Learned estimates of DFT results for known or invented materials (not calculations).

ML-r²SCAN+rVV10 run on Mg5Sn3P6Te2 (space group I-43m), (111) surface finished: ionization potential = 5.24 eV
ML-r2SCAN run on Ca3Cu3IrO5 (space group R3) finished: predicted band gap = 1.00 eV
ML-r2SCAN run on tetragonal SrScSbS (space group P4/nmm, No. 129) finished: bare plasma frequency ω_pl = 1.79 eV
ML-HSE06+SOC run on In0.0625Al0.625Ga0.3125Sb/In0.125Al0.875As0.25Sb0.75 interface grown on InP(001) (remark: this method failed a lab check) finished: conduction band discontinuity ΔE_c (positive if higher in In0.125Al0.875As0.25Sb0.75) = -0.04 eV
ML-r²SCAN+rVV10 run on Zn(0001) on In2O3(11−20) (corundum structure) (remark: this method failed a lab check) finished: ideal work of separation = 0.95 J m⁻²
ML-r2SCAN run on monoclinic K3Na2Au3Hf4O12 (space group C2/m, No. 12), temperature: 300 finished: average lattice thermal conductivity κ_L at 300 K without isotope scattering (Boltzmann transport equation, r2SCAN) = 3.4 W m⁻¹ K⁻¹
ML-HSE06 run on trigonal BaPdTeO6 (space group P312, No. 149) finished: high-frequency dielectric constant = 4.10
ML-r²SCAN+rVV10 with HSE06 band edges run on antiperovskite K3OI(100) covered by α-Al(110) (remark: this method failed a lab check) finished: electron barrier height = -0.09 eV